Learned estimates of DFT results for known or invented materials (not calculations)

tetragonal Rb3MnCl7 (P4/mbm, tetragonal); ML-r2SCAN+U+rVV10 shifted to the HSE06 gap; predicted onset–gap separation (E_onset − E_gap): 0.11 eV
triclinic BOS (P1, triclinic); ML-r2SCAN+rVV10 shifted to the HSE06 gap; predicted onset–gap separation (E_onset − E_gap): 0.67 eV
monoclinic Y5O4(TeO3)2Br3 (C2/m, monoclinic); ML-r2SCAN shifted to the HSE06 gap; predicted onset–gap separation (E_onset − E_gap): 0.14 eV
monoclinic Mg4TaVO6 (C2, monoclinic); ML-r2SCAN+U shifted to the HSE06 gap; predicted onset–gap separation (E_onset − E_gap): 0.52 eV
monoclinic ordered Cs0.5Li0.5GaTeSe (C2/m, monoclinic); ML-r2SCAN+rVV10 shifted to the HSE06 gap; predicted onset–gap separation (E_onset − E_gap): 0.34 eV
rhombohedral Sr13Sc6F43 (R3, rhombohedral); ML-r2SCAN shifted to the HSE06 gap; predicted onset–gap separation (E_onset − E_gap): 0.20 eV
monoclinic K8Ca2Al2Hg2O11 (C2/c, monoclinic); ML-r2SCAN+U shifted to the HSE06 gap; predicted onset–gap separation (E_onset − E_gap): 0.33 eV
orthorhombic CaGa4S7 (Pmn21, orthorhombic); ML-r2SCAN shifted to the HSE06 gap; predicted onset–gap separation (E_onset − E_gap): 0.17 eV
cubic Ca6TiO8 (Fm-3m, cubic); ML-r2SCAN shifted to the HSE06 gap; predicted onset–gap separation (E_onset − E_gap): 0.06 eV
monoclinic Rb6FCl5 (C2/m, monoclinic); ML-r2SCAN+rVV10 shifted to the HSE06 gap; predicted onset–gap separation (E_onset − E_gap): 0.03 eV
orthorhombic CoZr2O5 (Cmcm, orthorhombic); ML-r2SCAN+U shifted to the HSE06 gap; predicted onset–gap separation (E_onset − E_gap): 0.21 eV
monoclinic K4PbSi2S6 (C2, monoclinic); ML-r2SCAN shifted to the HSE06 gap+SOC; predicted onset–gap separation (E_onset − E_gap): 0.13 eV
monoclinic Pr3Y2Er3S12 (C2/m, monoclinic); ML-r2SCAN shifted to the HSE06 gap (remark: 4f levels left out); predicted onset–gap separation (E_onset − E_gap): 0.71 eV
orthorhombic Cu8GeS6; ML-r2SCAN shifted to the HSE06 gap; predicted onset–gap separation (E_onset − E_gap): 0.11 eV
monoclinic C13H17Br2NO (P21, monoclinic); ML-r2SCAN+rVV10 shifted to the HSE06 gap; predicted onset–gap separation (E_onset − E_gap): 0.05 eV
monoclinic Mn2PbO5 (P2/c, monoclinic); ML-r2SCAN+U shifted to the HSE06 gap; predicted onset–gap separation (E_onset − E_gap): 0.16 eV